Estimated by a model fitted to DFT

At the estimated HSE06 level, P(O)–Si(Hf) in monoclinic hafnium oxide (P21/c) shows an E_b (E_F = E_v + E_g/2, isolated defects minus complex) of 1.79 eV.
At the estimated HSE06 level, Va(C)–Cu(i) in 4H-silicon carbide (remark: shallow levels aren't counted) shows a (2+/+) thermodynamic transition level below the conduction band edge of 2.22 eV.
According to ML-estimated HSE06, vacancy-mediated germanium diffusion on the zirconium sublattice in tetragonal zirconia (P42/nmc) (net charge -4) has a migration barrier of 2.93 eV.
At the ML-HSE06 level, Ca(Zr)–Ti(Hf) in ordered Hf0.5Zr0.5O2 (Pc) (an ordered alloy) (remark: shallow levels aren't counted) shows a (0/2−) thermodynamic transition level above the valence band edge of 1.25 eV.
At the estimated r2SCAN level, vacancy-mediated carbon diffusion on the oxygen sublattice in zircon-type ZrSiO4 (I41/amd) (doubly negative) shows a migration barrier of 3.87 eV.
At the ML-estimated r2SCAN level, vacancy-mediated zinc diffusion on the gallium sublattice in wurtzite gallium nitride (P63mc) (triply negative) shows a migration barrier of 2.27 eV.
At the ML-estimated HSE06 level, C(O)–Mn(In) in bixbyite indium oxide (remark: shallow levels aren't counted) shows a (6+/4+) thermodynamic transition level above the valence band edge of 1.18 eV.
At the estimated HSE06 level, a pair made of a substitutional silver impurity and interstitial vanadium in diamond cubic silicon shows an E_b (Ag(Si)′ + vanadium(i)× -> (Ag(Si)-vanadium(i))′, isolated defects minus complex) of 1.91 eV.
According to ML-HSE06, Cd on Ga's site next to Cu on Ga's site in zinc-blende GaAs (F-43m) has an E_b (neutral defects, isolated defects minus complex) of 0.19 eV.
According to ML-HSE06, Na(Ge)–S(O) in α-quartz germanium dioxide (P3121) has an E_b (Na(Ge)• + S(O)• -> (Na(Ge)-S(O))••, isolated defects minus complex) of 5.36 eV.
At the ML-estimated HSE06 level, Va(Zn)–Na(i) in IGZO (P2/m) (an ordered alloy) shows an E_b (Va(Zn)′′ + Na(i)• -> (Va(Zn)-Na(i))′, isolated defects minus complex) of 2.01 eV.
According to ML-HSE06, C(O)–F(i) in B4 zinc oxide has an E_b (C(O)× + F(i)′ -> (C(O)-F(i))′, isolated defects minus complex) of 0.53 eV.
At the estimated HSE06 level, Cd(Sn)–H(i) in tetragonal tin monoxide shows an E_b (Cd(Sn)× + H(i)• -> (Cd(Sn)-H(i))•, isolated defects minus complex) of 0.29 eV.
According to surrogate r2SCAN, Ti(i) diffusion in rhombohedral yttrium oxyfluoride (R-3m) (doubly positive) has a migration barrier of 1.8 eV.
According to ML-HSE06, Br(O)–Va(Ti) in anatase titanium dioxide has an E_b (Br(O)••• + Va(Ti)× -> (Br(O)-Va(Ti))•••, isolated defects minus complex) of 2.24 eV.
According to ML-predicted HSE06, Se(P)–Cl(i) in zinc-blende indium phosphide (F-43m) has an E_b (Se(P)• + Cl(i)• -> (Se(P)-Cl(i))••, isolated defects minus complex) of -0.28 eV.
According to estimated HSE06, interstitial Be next to interstitial Sc in cubic Sc2O3 (Ia-3) (remark: shallow levels aren't counted) has a (3+/2+) thermodynamic transition level above the valence band edge of 4.11 eV.
At the ML-predicted HSE06 level, Ta on B's site next to interstitial Ni in cubic BAs (F-43m) shows an E_b (Ta(B)•• + Ni(i)× -> (Ta(B)-Ni(i))••, isolated defects minus complex) of 0.11 eV.
At the ML-HSE06 level, a pair made of a substitutional vanadium impurity and a lattice vacancy in diamond-cubic germanium (Fd-3m) shows an E_b (E_F = E_v + E_g/2, isolated defects minus complex) of 1.54 eV.
According to surrogate HSE06, C(Al)–La(Al) in wurtzite aluminum nitride (P63mc) has an E_b (neutral defects, isolated defects minus complex) of 1.13 eV.
According to ML-predicted HSE06, As(B)–O(N) in zinc-blende boron nitride has an E_b (n-type limit, E_F = E_c, isolated defects minus complex) of 3.48 eV.
At the surrogate HSE06 level, Be on Mg's site next to S on O's site in MgO (Fm-3m) shows an E_b (E_F = E_v + E_g/2, isolated defects minus complex) of 1.16 eV.
According to estimated HSE06, Be(Cu)–Va(O) in cuprite cuprous oxide has an E_b (Be(Cu)× + Va(O)× -> (Be(Cu)-Va(O))×, isolated defects minus complex) of 0.18 eV.
According to ML-predicted HSE06, B(Ga)–K(Ga) in cubic gallium phosphide has an E_b (B(Ga)× + K(Ga)× -> (B(Ga)-K(Ga))×, isolated defects minus complex) of 0.76 eV.